Surrogate-model predictions

compound, space group, case, theory, result
diamond-cubic Ge, Fd-3m, "complex of zinc on the germanium site and an extra, interstitial lithium atom", ML-HSE06, binding energy with pair and constituents neutral 1.46 eV
zinc-blende InP, -, Na substituting for In adjacent to a single Y atom replacing In, ML-HSE06, energy gain upon Na_In(-1) + Y_In(0) → Na_In–Y_In(-1) 0.06 eV
zinc-blende AlAs, -, As monovacancy paired with one H atom in an interstitial position at nearest-neighbour distance, estimated HSE06, binding energy (Fermi level at the conduction band's bottom) 0.9 eV
h-BN, P63/mmc, vacancy on the N site beside a N atom occupying a B site, ML-estimated HSE06, binding energy (attraction positive) for N_B(0) + v_N(+1) → N_B–v_N(+1) 2.3 eV